Surrogate-model predictions

tetragonal Fe2B(001)/orthorhombic CuSe2(010)
functional: ML-estimated r2SCAN+rVV10
work of separation (WoS): 2.58 J/m2

TiAl(101)/Ta-terminated Ta2N(10−11) interface
functional: ML-estimated r2SCAN+rVV10
remark: this method has passed no lab check, and failed one on pairs that react
interfacial cleavage energy: 4.15 J/m2

tetragonal TiAl3(001)/hexagonal NbAu2(10-10)
functional: ML-estimated r2SCAN+rVV10
work of separation (WoS): 4.29 J/m2

orthorhombic IrGe(001)/cubic Au(110)
functional: ML-estimated r2SCAN+rVV10
work of separation (WoS): 2.28 J/m2

Fm-3m Al(110) on P63/mmc CaIn2P2(10-10)
functional: ML-estimated r2SCAN+rVV10
remark: this method failed a lab check: work of separation
work of separation (WoS): 0.74 J/m2

cubic Yb(100)/orthorhombic NdScO3(100)
functional: ML-estimated r2SCAN+rVV10
remark: this method failed a lab check: work of separation
work of separation (WoS): 1.39 J/m2

tetragonal CaWO4(001)/cubic La2Sn2O7(100)
functional: ML-estimated r2SCAN+rVV10
work of separation (WoS): 0.85 J/m2

tetragonal CoPt(001)/cubic AlP(100)
functional: ML-estimated r2SCAN+rVV10
remark: this method failed a lab check: work of separation
work of separation (WoS): 3.65 J/m2

Pm-3n Mo3Ge(111) on R-3m Bi(0001)
functional: ML-estimated r2SCAN+rVV10
work of separation (WoS): 2.23 J/m2

Pnma ZrGe(001) on P-3m1 TiTe2(0001)
functional: ML-estimated r2SCAN+rVV10
work of separation (WoS): 0.84 J/m2

tetragonal Pt2Si(101)/cubic Ni3Si(110)
functional: ML-estimated r2SCAN+rVV10
work of separation (WoS): 4.22 J/m2

orthorhombic InOF(100)/tetragonal MgGeP2(110)
functional: ML-estimated r2SCAN+rVV10
work of separation (WoS): 2.18 J/m2

Fm-3m PrH2(111) on P-3m1 TiTe2(0001)
functional: ML-estimated r2SCAN+rVV10
work of separation (WoS): 1.28 J/m2

cubic LaPt2(110)/hexagonal LiO(10-12)
functional: ML-estimated r2SCAN+rVV10
remark: this method failed a lab check: work of separation
work of separation (WoS): 3.58 J/m2

orthorhombic AuSn4(010)/cubic HfC(100)
functional: ML-estimated r2SCAN+rVV10
work of separation (WoS): 1.66 J/m2

trigonal La2O2S(0001)/cubic InP(111)B
functional: ML-estimated r2SCAN+rVV10
work of separation (WoS): 0.86 J/m2

trigonal CaCd2P2(0001)/tetragonal CuPN2(100)
functional: ML-estimated r2SCAN+rVV10
work of separation (WoS): 1.85 J/m2

tetragonal Cu2S(100)/cubic CdTe(110)
functional: ML-estimated r2SCAN+rVV10
work of separation (WoS): 0.39 J/m2

cubic Al(100)/cubic AlSb(110)
functional: ML-estimated r2SCAN+rVV10
remark: this method failed a lab check: work of separation
work of separation (WoS): 0.98 J/m2

cubic LaPt2(110)/cubic Ir(110)
functional: ML-estimated r2SCAN+rVV10
work of separation (WoS): 4.61 J/m2

hexagonal BaNiO3(10-10)/orthorhombic BaSiO3(001)
functional: ML-estimated r2SCAN+rVV10
work of separation (WoS): 1.12 J/m2

Pm-3m LuPd(100) on Fm-3m Ni(110)
functional: ML-estimated r2SCAN+rVV10
work of separation (WoS): 4.3 J/m2

cubic Rh2P(100)/monoclinic HfSe3(001)
functional: ML-estimated r2SCAN+rVV10
remark: this method failed a lab check: work of separation
work of separation (WoS): 1.96 J/m2

tetragonal MgH2(110)/tetragonal CdSnP2(101)
functional: ML-estimated r2SCAN+rVV10
work of separation (WoS): 0.68 J/m2

hexagonal Cd(10-10)/cubic V3Sn(110)
functional: ML-estimated r2SCAN+rVV10
work of separation (WoS): 2.87 J/m2

orthorhombic NiGe(001)/cubic Na(110)
functional: ML-estimated r2SCAN+rVV10
work of separation (WoS): 1.33 J/m2

monoclinic BiVO4(010)/orthorhombic Sr3GeO(010)
functional: ML-estimated r2SCAN+rVV10
work of separation (WoS): 1.58 J/m2

Cmcm ZrSi2(001) on Pnma Ni2Si(100)
functional: ML-estimated r2SCAN+rVV10
work of separation (WoS): 3.6 J/m2

cubic Al(111)/cubic Nb(110)
functional: ML-estimated r2SCAN+rVV10
work of separation (WoS): 3.57 J/m2

Fm-3m Na2Te(110) on F-43m BN(110)
functional: ML-estimated r2SCAN+rVV10
work of separation (WoS): 0.52 J/m2

CuAu(101)/MoN(0001) interface
functional: ML-estimated r2SCAN+rVV10
remark: this method has passed no lab check, and failed one on pairs that react
interfacial cleavage energy: 2.14 J/m2

orthorhombic PdSi(011)/orthorhombic Ir3Si4(100)
functional: ML-estimated r2SCAN+rVV10
work of separation (WoS): 3.3 J/m2